Approximate values from a learned model

We ran ML-r²SCAN with HSE06 band edges on a Pd antisite on the F site (PdF) in Pd3Ag3Ac2Na8F26 (space group C2/c) (in the growth limit that most favours this defect) (remark: further charges may be stable) and found that its ΔHf (EF = E_VBM + Eg/2) is 2.70 eV.